{"formula": "PuTi7Si21Tc28(211) slab", "sg": "I4/mcm", "xc": "ML-DFT (r2SCAN)", "WF [eV]": 4.40}
{"formula": "amorphous Si60Sr33P7 oxide", "xc": "ML-DFT (r2SCAN)", "remark": "a learned potential made the glass", "DC dielectric constant": 7.16}
{"formula": "cubic pyrochlore Ca2Ta2O7(110) covered by MgCu2-type ZrW2(110)", "xc": "ML-r2SCAN+rVV10 with HSE06 band edges", "remark": "this method failed a lab check", "φ_Bn [eV]": 0.96}
{"formula": "CrVMoO7", "sg": "P-1", "xc": "ML-HSE06, on the structure from r2SCAN+U", "ε_∞": 3.90}